In place of calculations or measurements, all entries below give a machine-learned model's estimate of what the named method would yield. Some random noise has been added.

Note that the ML-r2SCAN+rVV10 separation energy per unit area (after relaxation, impurity kept on the side that minimizes the energy) for an interface holding F at an areal density of 12.8 nm^-2 between Mo(110) and Ga2O3(100) (β-gallia structure) (remark: this method failed a lab check: a work of adhesion's change between two substrates) is 0.61 J/m2.
System: a substitutional Se atom in the interfacial region of RhIn/Si(001) (remark: an idealized interface); functional: ML-r2SCAN; segregation energy per dopant atom: about -2.4 eV.
Within ML-HSE06, the neutral binding energy (referenced to the two isolated neutral defects, positive if pairing is favoured) for a single Mo atom replacing Ga immediately neighbouring Fe occupying one Ga site in zinc-blende GaSb comes to about 0.37 eV.
ML-HSE06 pair binding energy for substitutional Cd on the Te site and As on the Mo sublattice on neighbouring sites in monolayer MoTe2 (remark: all defects neutral): 1.9 eV.
Going by ML-HSE06, the total cluster binding energy for the Si2B2V cluster in germanium (remark: all defects neutral) should be about -0.2 eV.
For monolayer WSe2 with N on the Se sublattice sitting right next to an added B atom on top of the layer, the ML-HSE06 neutral-pair binding energy is 1.8 eV.
ML-HSE06 neutral-pair binding energy for zinc-blende BAs with Pt at an interstitial site sitting right next to Nb at a site normally held by B: 2.96 eV.
We consider one Ag atom in place of a host Ge atom adjacent to Fe on the Si sublattice in SiGe (F-43m), for which the ML-HSE06 defect-pair binding energy (all species neutral, positive for attraction) is about 0.5 eV.
For a single H interstitial at the Ge(111) face beneath a layer of La (fcc) (remark: an idealized interface), the interfacial segregation energy at the ML-r2SCAN level of theory is about -1.2 eV.
In the ML-HSE06 description of Cr at an interstitial site in the first coordination shell of a single Ge atom replacing Ga in In0.5Ga0.5As, with In and Ga in alternate (001) planes (the real alloy is mostly random), the pair binding strength (energy by which the neutral pair lies below its separate neutral constituents) is about 0.7 eV.
As for Cu(111) deposited over S at 13.1 atoms per nm² on MgF2(100) (rutile structure) (remark: not checked against measurements), the work of separation (relaxed, with the impurity staying on whichever surface gives the lower energy) with ML-r2SCAN comes out at 0.16 J/m2.
Q: What is the ML-r2SCAN+rVV10 relaxed work of separation (impurity left on the energetically preferred surface) for NiAl(110) on B-ended YB2(0001) (aluminium diboride structure) with a sheet density of 7.4e14 Cr atoms per cm² between them (remark: this method has passed no lab check, and failed one on pairs that react)? A: about 3.08 J/m2.
